Estimated by a model fitted to DFT

surrogate r2SCAN+rVV10 predicts that P4/mbm YB4(100) on P63/mmc AlTi4N3(0001) has a work of separation of 3.07 J/m².
surrogate r2SCAN+rVV10 gives Pnma Ir3Si4(100) on P-4m2 AlInP2(001) [zincblende (100)] (remark: this method failed a lab check: work of separation) a work of separation of 2 J/m².
surrogate r2SCAN+rVV10 predicts that a film of ScVO<sub>4</sub>(101) [I4<sub>1</sub>/amd] on Bi<sub>2</sub>Al<sub>4</sub>O<sub>9</sub>(100) [Pbam] has a work of separation of 0.73 J/m².
surrogate r2SCAN+rVV10 gives Fm-3m Au(111) on P-6m2 WN(0001) a work of separation of 4.11 J/m².
surrogate r2SCAN+rVV10 predicts that a film of BaF<sub>2</sub>(110) [Fm-3m] on MgH<sub>2</sub>(100) [P4<sub>2</sub>/mnm] has a work of separation of 0.74 J/m².
surrogate r2SCAN+rVV10 gives a film of Pm(0001) [P6<sub>3</sub>/mmc] on HfB<sub>2</sub>(10-11) [P6/mmm] a work of separation of 2.99 J/m².
surrogate r2SCAN+rVV10 predicts that Pmn21 WTe2(001) on Pm-3m ThTe(110) has a work of separation of 0.86 J/m².
surrogate r2SCAN+rVV10 gives a film of MoTe<sub>2</sub>(001) [P2<sub>1</sub>/m] on NbIr<sub>3</sub>(110) [Pm-3m] a work of separation of 2.02 J/m².
surrogate r2SCAN+rVV10 predicts that a film of HfB<sub>12</sub>(111) [Fm-3m] on PdHg(110) [P4/mmm] has a work of separation of 2.69 J/m².
surrogate r2SCAN+rVV10 gives a film of Cr(110) on SnO<sub>2</sub>(110) (remark: this method failed a lab check: a work of adhesion's change between two substrates) a work of separation of 2.86 J/m².
surrogate r2SCAN+rVV10 gives a film of Zr<sub>3</sub>AlN(021) [Cmcm] on TbMg(100) [Pm-3m] a work of separation of 2.74 J/m².
surrogate r2SCAN+rVV10 gives a film of SiTe<sub>2</sub>(0001) [P-3m1] on SrGa<sub>2</sub>Te<sub>4</sub>(110) [Cccm] (remark: this method failed a lab check: work of separation) a work of separation of 0.39 J/m².
surrogate r2SCAN+rVV10 predicts that a film of TiN(001) on BaWO<sub>4</sub>(101) (remark: this method failed a lab check: a work of adhesion's change between two substrates) has a work of separation of 0.66 J/m².
surrogate r2SCAN+rVV10 gives a film of Ir(100) [Fm-3m] on Bi(0001) [R-3m] a work of separation of 2.8 J/m².
surrogate r2SCAN+rVV10 predicts that a film of Ni(111) on MgCO<sub>3</sub>(10−14) (remark: this method failed a lab check: a work of adhesion's change between two substrates) has a work of separation of 0.66 J/m².
surrogate r2SCAN+rVV10 gives a film of MoO<sub>2</sub>(10-1) [P2<sub>1</sub>/c] on Ti<sub>5</sub>Te<sub>4</sub>(100) [I4/m] a work of separation of 1.66 J/m².